AgCu₂In₄AlRaSe₁₁ (P1) by ML-DD-RSH-CAM with spin-orbit coupling → predicted band gap Eg 1.3 eV
Ti₅HfCa₁₀Ba₂N₁₆ (P1̄) by ML-HSEsol → predicted band gap Eg 3.0 eV
SnNi₃Fe₃Mn₂O₁₁ (P2₁/m) by ML-HSE06 → predicted band gap Eg 2.0 eV
Na₂SeHI (R3m) by ML-HSE06 → predicted band gap Eg 4.0 eV
Sr4Ta5RuO14 (P4/mmm) by ML-HSE06 → predicted band gap Eg 0.0 eV
Ce2AcN3 (R-3m) by ML-HSE06 → predicted band gap Eg 0.0 eV
Cu₂Sc₂CaSr₂O₈ (Ccc2) by ML-HSE06 → predicted band gap Eg 3.1 eV
Sb₄P₆Se₁₈ (P2₁/c) by ML-HSE06 → predicted band gap Eg 2.1 eV
Pd₅Mo₃V₂Hf₁₀ (P3m1) by ML-HSE06 → predicted band gap Eg 0.0 eV
ZnAg₄Ba (P6̄m2) by ML-HSE06 → predicted band gap Eg 0.0 eV
Nb₃Li₂O₆H (P6̄m2) by ML-HSE06 → predicted band gap Eg 2.2 eV
Fr₂SiF₆ (Fm3̄m) by ML-HSE06 → predicted band gap Eg 8.9 eV